# Surrogate-model predictions for materials that may not exist (not calculations)

## Fe5 Ga2 Mg5 in No. 164
ML-r²SCAN results
plasma frequency: 3.48 eV

## Cu2 Ga2 Th1 in No. 129
ML-r²SCAN results
plasma frequency: 4.75 eV

## S1 Sb3 Y4 in No. 65
ML-r2SCAN+rVV10 results
plasma frequency: 3.41 eV

## Sc5 Zn4 in No. 12
ML-r²SCAN results
plasma frequency: 2.34 eV

## Ag5 Al1 Cu2 in No. 55
ML-r²SCAN results
plasma energy in r2SCAN: 7.29 eV

## Ag1 Mn1 Te2 in No. 166
ML-r2SCAN+rVV10 results
plasma frequency: 3.67 eV

## Au1 Co2 Ti2 in No. 127
ML-r²SCAN results
plasma frequency: 2.87 eV

## Ca2LaHfFe2Ge9 in P63/mmc
ML-r²SCAN results
plasma frequency: 2.00 eV

## MgWFe6 in P4/mmm
ML-r²SCAN results
plasma frequency: 3.22 eV

## B1 Fe2 Ga6 Si2 Sm2 in No. 10
ML-r²SCAN results
plasma frequency: 2.05 eV

## Ba1 Ga2 Mg1 Si2 Ti8 in No. 44
ML-r²SCAN results
plasma frequency: 1.74 eV

## Ga4 La3 Pd4 in No. 71
ML-r²SCAN results
plasma frequency: 3.59 eV